crystal & functional & electron barrier [eV] \\
\hline
In(101) on Ca-ended CaSnO3(010) (orthorhombic perovskite structure) & ML-r2SCAN+rVV10 with HSE06 band edges & 0.4 \\